Estimated by a model fitted to DFT

## ZnS(111)A [F-43m] grown on C(110) [Fd-3m]
surrogate r²SCAN+rVV10 results
work of separation: 1.56 J/m2

## P42/mnm MoO2(100) on Pm-3m VTc(110)
surrogate r²SCAN+rVV10 results
work of separation: 3.45 J/m2

## ScGe(111) [Cmcm] grown on IrO2(110) [P42/mnm]
surrogate r²SCAN+rVV10 results
work of separation: 3.43 J/m2

## P63/mmc Er(10-10) on P-3m1 TiTe2(0001)
surrogate r²SCAN+rVV10 results
work of separation: 1.95 J/m2

## Hf3Ge(110) [P42/n] grown on YRh2(110) [Fd-3m]
surrogate r²SCAN+rVV10 results
work of separation: 5.07 J/m2

## Ta3Al2C(110) [P4132] grown on Nb(110) [Im-3m]
surrogate r²SCAN+rVV10 results
work of separation: 4.03 J/m2

## Cu(111) [Fm-3m] grown on Rb2O(110) [Fm-3m]
surrogate r²SCAN+rVV10 results
remark: this method failed a lab check: work of separation
work of separation: 0.89 J/m2

## P-3m1 Ta2C(0001) on P63/mmc Ho(10-11)
surrogate r²SCAN+rVV10 results
work of separation: 3.35 J/m2

## NbN(10-10) [P-6m2] grown on NiAl(110) [Pm-3m]
surrogate r²SCAN+rVV10 results
work of separation: 2.31 J/m2

## P21/c Co2Al9(001) on P4/mmm TiAl(110)
surrogate r²SCAN+rVV10 results
work of separation: 3.81 J/m2

## Be(0001) [P63/mmc] grown on GeTe(110) [Fm-3m]
surrogate r²SCAN+rVV10 results
remark: this method failed a lab check: work of separation
work of separation: 0.75 J/m2

## Ge2ON2(110) [Cmc21] grown on GaN(10-10) [P63mc]
surrogate r²SCAN+rVV10 results
work of separation: 2.58 J/m2

## CoGe(001) [C2/m] grown on Ti3AlC2(0001) [P63/mmc]
surrogate r²SCAN+rVV10 results
work of separation: 4.24 J/m2

## NbAs(001) [I41md] grown on BaSiF6(10-10) [R-3m]
surrogate r²SCAN+rVV10 results
remark: this method failed a lab check: work of separation
work of separation: 0.43 J/m2

## Fm-3m Th(100) on F-43m CdTe(110)
surrogate r²SCAN+rVV10 results
remark: this method failed a lab check: work of separation
work of separation: 1.58 J/m2

## Fm-3m DyH2(110) on Fm-3m KCl(110)
surrogate r²SCAN+rVV10 results
remark: this method failed a lab check: work of separation
work of separation: 0.39 J/m2

## P-6m2 NbN(10-10) on C2/c Cu6Sn5(001)
surrogate r²SCAN+rVV10 results
work of separation: 1.49 J/m2

## CrB(010) [Cmcm] grown on YGe3(001) [Cmcm]
surrogate r²SCAN+rVV10 results
work of separation: 3.83 J/m2

## Y2BiO2(001) [I4/mmm] grown on Ba2HfS4(101) [I4/mmm]
surrogate r²SCAN+rVV10 results
remark: this method failed a lab check: work of separation
work of separation: 1.46 J/m2

## Co(0001) [P63/mmc] grown on BaS(100) [Fm-3m]
surrogate r²SCAN+rVV10 results
remark: this method failed a lab check: work of separation
work of separation: 1 J/m2

## ScGe2(010) [Cmcm] grown on YRh2(111) [Fd-3m]
surrogate r²SCAN+rVV10 results
work of separation: 3.48 J/m2

## SrPd2(100) [Fd-3m] grown on Ga2AsP(001) [P-4m2] [zincblende (100)]
surrogate r²SCAN+rVV10 results
remark: this method failed a lab check: work of separation
work of separation: 2.58 J/m2

## P4/mmm BaNb7O9(001) on P63/mmc BN(0001)
surrogate r²SCAN+rVV10 results
remark: this method failed a lab check: work of separation
work of separation: 0.57 J/m2

## Nb4N5(100) [I4/m] grown on Cr3Si(100) [Pm-3n]
surrogate r²SCAN+rVV10 results
work of separation: 3.2 J/m2